ML-r²SCAN predicts that Cu6Ga6La24Ba in No. 123 has a reflectivity at 550 nm of 64.4 %.